Estimates for ideal, clean interfaces

Q: What does surrogate r2SCAN+rVV10 give for Zr2Ni(211) grown on In(101)?
A: The interfacial work of separation is 2.61 J/m2.

Q: What does surrogate r2SCAN+rVV10 give for ZrCoBi(100) grown on PbZrO3(001)?
A: The interfacial work of separation is 1.76 J/m2.

Task: estimate the surrogate r2SCAN+rVV10 result for tetragonal BaTiO3(110) grown on K2Te(110).
Answer: interfacial work of separation 0.73 J/m2

Q: What does surrogate r2SCAN+rVV10 give for LaSe(100) grown on BeO(10-10) (remark: this method failed a lab check: work of separation)?
A: The interfacial work of separation is 1.23 J/m2.

Task: estimate the surrogate r2SCAN+rVV10 result for Sc2O2S(0001) grown on Cs2ZrCl6(111).
Answer: interfacial work of separation 0.34 J/m2

Q: What does surrogate r2SCAN+rVV10 give for Fm-3m Cu(110) on I-42d CdSnP2(110) (remark: this method failed a lab check: work of separation)?
A: The interfacial work of separation is 1.91 J/m2.

Q: What does surrogate r2SCAN+rVV10 give for LaRu2(110) grown on NdCd(110)?
A: The interfacial work of separation is 3.15 J/m2.

Task: estimate the surrogate r2SCAN+rVV10 result for Cu3Al(001) grown on Ga2Se3(010) (remark: this method failed a lab check: work of separation).
Answer: interfacial work of separation 1.07 J/m2

Q: What does surrogate r2SCAN+rVV10 give for Cr5B3(001) grown on LaCuOS(102) (remark: this method failed a lab check: work of separation)?
A: The interfacial work of separation is 2.3 J/m2.

Q: What does surrogate r2SCAN+rVV10 give for InN(11-20) grown on cubic GaN(111)A?
A: The interfacial work of separation is 2.54 J/m2.

Task: estimate the surrogate r2SCAN+rVV10 result for PdCoO2(01−11) with a W(110) overlayer (remark: this method has passed no lab check, and failed one on pairs that react).
Answer: interfacial work of separation 3.7 J/m2

Q: What does surrogate r2SCAN+rVV10 give for LaRu2(100) grown on ScB2(11-20)?
A: The interfacial work of separation is 4.21 J/m2.